# Output of a DFT surrogate for real and hypothetical materials (not simulated directly)

Calculations on the PtCoO2(01−12) (delafossite structure)/Sn(100) interface with ML-r2SCAN+rVV10 (remark: this method failed a lab check) yield an interface separation energy of 1.55 J/m2. With ML-r2SCAN with HSE06's shift, we obtain for amorphous Al-Zr-P-O (cation ratio Al:Zr:P = 51:39:10) (remark: a learned potential made the glass; this method failed a lab check) an estimated Tauc band gap of 5.48 eV. With ML-r2SCAN+rVV10 with HSE06 band edges, we obtain for an InSbS3(001)/SrZrN2(10-14) junction a VBM of InSbS3 relative to SrZrN2 of -1.58 eV. With ML-r2SCAN+rVV10, we obtain for a film of NbPd3(001) on PrN(100) (remark: this method failed a lab check) a work of separation per unit area of 2.58 J/m2. With ML-r2SCAN+rVV10, we obtain for C11H8O3NiS4 (C2/c) an electron effective mass of 4.4 m₀. With ML-r²SCAN, we obtain for Cu1 Sn1 Ta4 (P4/mcc) a G of 98 GPa. With ML-r²SCAN, we obtain for a TiNi/InAs(001) Schottky junction an areal energy density of the interface of 0.16 J/m2. Calculations on YZrN2 (R-3m) with ML-PBEsol yield a ρ(300 K) of 12.1 μΩ cm.